Output of a DFT surrogate (not first-principles results)

When crystalline IrW on an a-HfO2 substrate, with 2 interfacial O atoms per nm² is calculated with ML-DFT-r2SCAN (remark: a learned potential made the glass), the unrelaxed interfacial separation energy per unit area is 2.91 J/m².
When MnTa on an a-ZrO2 substrate is calculated with ML-DFT-r2SCAN (remark: a learned potential made the glass), the unrelaxed interfacial separation energy per unit area is 3.52 J/m².
When HfMo on an a-SiO2 substrate is calculated with ML-DFT-r2SCAN (remark: a learned potential made the glass), the unrelaxed interfacial separation energy per unit area is 2.90 J/m².
We ran ML-DFT-r2SCAN on crystalline NbW on an a-HfO2 substrate (remark: a learned potential made the glass) and found that its unrelaxed interfacial separation energy per unit area is 3.01 J/m².
We ran ML-DFT-r2SCAN on Ni3Sc on amorphous HfO2 (remark: a learned potential made the glass) and found that its unrelaxed interfacial separation energy per unit area is 3.19 J/m².
When Ti3Tl on an a-HfO2 substrate, with 4.5 interfacial O atoms per nm² is calculated with ML-DFT-r2SCAN (remark: a learned potential made the glass), the unrelaxed interfacial separation energy per unit area is 3.35 J/m².
We ran ML-DFT-r2SCAN on ReBe on amorphous ZrO2 (remark: a learned potential made the glass) and found that its unrelaxed interfacial separation energy per unit area is 3.32 J/m².
We ran ML-DFT-r2SCAN on Tl on an a-Al2O3 substrate (remark: a learned potential made the glass) and found that its unrelaxed interfacial separation energy per unit area is 0.27 J/m².
When PbTc on amorphous HfSiO4 with 4.5 O/nm² between them is calculated with ML-DFT-r2SCAN (remark: a learned potential made the glass), the unrelaxed interfacial separation energy per unit area is 1.13 J/m².
When Zr3Ir on an a-HfSiO4 substrate is calculated with ML-DFT-r2SCAN (remark: a learned potential made the glass), the unrelaxed interfacial separation energy per unit area is 2.65 J/m².
When Zr3Ti on an a-HfO2 substrate is calculated with ML-DFT-r2SCAN (remark: a learned potential made the glass), the unrelaxed interfacial separation energy per unit area is 3.86 J/m².
When largely disordered BeBa on an a-ZrO2 substrate is calculated with ML-DFT-r2SCAN (remark: a learned potential made the glass), the unrelaxed interfacial separation energy per unit area is 3.23 J/m².